Learned estimates of DFT results for real and hypothetical materials

formula & space group & method & predicted least direct gap slope with log volume [eV] \\
\hline
MgAlF5 & P212121 & ML-r²SCAN & -6.62 \\